Estimates, from a fitted model

For each compound: ML-estimated θ_D [K]; ML-estimated shear modulus [gigapascals]; ML-estimated compression modulus [gigapascals]
La0.5Ce0.5Pd0.8Bi2.03 is 176 28 72
MgFeAl is 441 50 85
EuGaRh2 is 233 43 114
orthorhombic Cl5H8N4Rb2 (Pna21) is 205 5.8 11.5
CrSeBr is 213 17 19.3
Fe17N3Ti2 is 417 75 169
FeGa2 is 401 63 125
trigonal CaO8Sr3Ti2 (P-3m1) is 497 77 126
Pd0.9Pt0.1 is 273 53 206
K2InI5 is 108 5.2 10.6
Ir3Sr is 197 62 170
DyIr4P12 is 428 100 184
hexagonal Ni3Zr5 (P63/mcm) is 237 32 117
Nb6Ta6Y is 246 47 168
Co1.78Ru0.22CrGa (F-43m) is 385 74 190
MnTi is 434 61 128
Er0.2Hf0.8Ru is 333 90 191
Mo5Si1.98P1.02 is 449 110 248
DyGa3Pd0.1Pt0.9 is 272 46 108
tetragonal Li0.9Zn0.1Nd2Si2 (P4/mbm) is 334 44 69
LaCo2Ga9 is 329 51 93
Si0.75Sn0.25 is 411 47 79
Au2Fe is 211 41 152
SrPtP is 259 39 100